Estimates for ideal, clean interfaces

When the Co2Si(001) (Pnma)/Ti2N(111) (P4_2/mnm) interface is calculated with ML-r²SCAN+rVV10, the work of separation is 4.16 J/m².
When Al(111) in contact with Sr2TiO4(001) is calculated with ML-r²SCAN+rVV10 (remark: this method failed a lab check: a work of adhesion's change between two substrates), the work of separation is 1.07 J/m².
When R-3m RbLuO2(0001) on Pnma Ca3SiO(110) is calculated with ML-r²SCAN+rVV10, the work of separation is 0.24 J/m².
We ran ML-r²SCAN+rVV10 on Pm-3m NbRh3(111) on P-6m2 LiPd(0001) and found that its work of separation is 3.73 J/m².
When La(111) in contact with LiTaO3(10−10) is calculated with ML-r²SCAN+rVV10 (remark: this method failed a lab check: a work of adhesion's change between two substrates), the work of separation is 1.68 J/m².
When Rh(001) in contact with Sn-terminated SrSnO3(010) is calculated with ML-r²SCAN+rVV10 (remark: this method failed a lab check: a work of adhesion's change between two substrates), the work of separation is 2.32 J/m².
When the Gd2BiO2(103) (I4/mmm)/BaGeO3(001) (P2_12_12_1) interface is calculated with ML-r²SCAN+rVV10 (remark: this method failed a lab check: work of separation), the work of separation is 1.16 J/m².
When the Ta5B6(111) (Cmmm)/PtGe(001) (Pnma) interface is calculated with ML-r²SCAN+rVV10, the work of separation is 2.96 J/m².
When the Ta(100) (Im-3m)/CaZnF4(001) (I4_1/a) interface is calculated with ML-r²SCAN+rVV10 (remark: this method failed a lab check: work of separation), the work of separation is 1.74 J/m².
We ran ML-r²SCAN+rVV10 on the ThRh3(110) (Pm-3m)/CoGe2(110) (Cmce) interface and found that its work of separation is 4.25 J/m².
When R-3m ScAlCO(01-12) on P42/mnm FeF2(001) is calculated with ML-r²SCAN+rVV10, the work of separation is 1.8 J/m².
We ran ML-r²SCAN+rVV10 on the YbHg(111) (Pm-3m)/As(0001) (R-3m) interface and found that its work of separation is 1.19 J/m².